Calculated results with some random noise added

[approximate HSE06] monoclinic ZrO2, Ca on Zr's site next to interstitial H: transition level above valence band (-1/-3) = 4.3 eV
[approximate HSE06] polar orthorhombic HfO2, vacant O site: (-1/-2) level measured from the valence band maximum = 5.62 eV
[approximate HSE06] β-Si3N4, nearest-neighbour pair of O substituting for N and substitutional Si on the N site: ε(-1/-2) above the valence band maximum = 4.16 eV
[approximate HSE06] wurtzite AlN, Sc replacing an Al atom (remark: at or just beyond a band edge in HSE06): 0/-1 thermodynamic level (from VBM) = 5.41 eV
[approximate HSE06] α-quartz SiO2, complex of B at a Si site and a K_i interstitial: E(+1/0) − E_VBM = 1.27 eV
[approximate HSE06] corundum (Al2O3), single N atom replacing O immediately neighbouring Mg occupying one Al site (remark: Mg_Al–N_O(+4) can rearrange into a lower defect; Mg_Al–N_O(+4) may not be converged): E(+4/+3) − E_VBM = -0.13 eV
[approximate HSE06] β-Ga2O3, C_O-Sn_Ga pair (remark: C_O–Sn_Ga(+5) may not be converged): energy of the +5/+1 transition above the valence band top = 2.1 eV